Machine-learning estimates, not calculations

{"formula": "fluorite CaF2", "case": "Cl on F's site next to interstitial F", "xc": "estimated HSE06", "remark": "shallow levels aren't counted", "ε(0/-1) − E_V [eV]": 2.9}
{"formula": "β-Si3N4", "case": "nearest-neighbor pair of substitutional Ti on the Si sublattice and substitutional Sn on the Si sublattice", "xc": "estimated HSE06", "remark": "shallow levels aren't counted", "-2/-3 charge-state transition energy above the VBM [eV]": 4.63}
{"formula": "4H-SiC", "case": "Mg-on-Si substitution as a nearest neighbour of B on the Si sublattice", "xc": "ML-estimated HSE06", "remark": "shallow levels aren't counted", "position of the -2/-3 level above the VBM [eV]": 1.99}
{"formula": "Cu2O", "sg": "Pn-3m", "case": "nearest-neighbor pair of S on the O site and Fe at a Cu site", "xc": "ML-HSE06", "remark": "shallow levels aren't counted", "transition level above valence band (+1/0) [eV]": 1.25}
{"formula": "zinc-blende ZnSe", "case": "zirconium in place of one zinc atom beside chlorine in place of one selenium atom", "xc": "ML-estimated HSE06", "remark": "shallow levels aren't counted", "thermodynamic charge transition level (+2/+1) from the valence band [eV]": 1.28}
{"formula": "HfSiO4", "sg": "I41/amd", "case": "nearest-neighbor pair of Y at a Hf site and Ag substituting for Si", "xc": "surrogate HSE06", "remark": "shallow levels aren't counted", "E(-2/-3) − E_VBM [eV]": 2.54}
{"formula": "low quartz (SiO2)", "case": "Li on Si's site next to Y on Si's site", "xc": "ML-estimated HSE06", "remark": "shallow levels aren't counted", "-1/-2 charge-state transition energy above the VBM [eV]": 3.52}
{"formula": "monoclinic HfO2", "sg": "P21/c", "case": "Fe_Hf-Zr_Hf pair", "xc": "estimated HSE06", "remark": "shallow levels aren't counted", "ε(0/-1) − E_V [eV]": 1.14}
{"formula": "sapphire (Al2O3)", "case": "Mo_Al-Zn_Al complex", "xc": "estimated HSE06", "remark": "shallow levels aren't counted", "thermodynamic +1/0 level above the valence band [eV]": 3.14}
{"formula": "rutile SnO2", "sg": "P42/mnm", "case": "Ga on Sn's site next to Se on O's site", "xc": "ML-predicted HSE06", "remark": "shallow levels aren't counted", "(+5/+3) level measured from the valence band maximum [eV]": 0.32}
{"formula": "wurtzite AlN", "case": "substitutional silver on the aluminum sublattice next to a Be_Al substitution", "xc": "ML-predicted HSE06", "remark": "shallow levels aren't counted", "E(-1/-2) − E_VBM [eV]": 1.71}
{"formula": "Hf0.5Zr0.5O2 in hafnia's polar orthorhombic form, with Hf and Zr in alternate (001) planes", "case": "Hf vacancy and the Ge-on-Hf substitution side by side", "xc": "ML-predicted HSE06", "remark": "shallow levels aren't counted", "position of the -4/-6 level above the VBM [eV]": 4.91}
{"formula": "cubic diamond (C)", "case": "O on C's site next to interstitial Li", "xc": "ML-HSE06", "remark": "shallow levels aren't counted", "position of the +2/+1 level above the VBM [eV]": 0.21}
{"formula": "Si-I", "case": "Cu_i-Si_i complex", "xc": "ML-estimated HSE06", "remark": "shallow levels aren't counted", "thermodynamic +1/0 level above the valence band [eV]": 0.46}
{"formula": "alpha-GaN", "case": "nearest-neighbor pair of Y in place of one Ga atom and a F atom occupying a N site", "xc": "ML-estimated HSE06", "remark": "shallow levels aren't counted", "transition level above valence band (+2/0) [eV]": 2.54}
{"formula": "rock-salt MgO", "case": "C in place of one Mg atom beside substitutional As on the O sublattice", "xc": "ML-estimated HSE06", "remark": "shallow levels aren't counted", "energy of the +2/+1 transition above the valence band top [eV]": 1.6}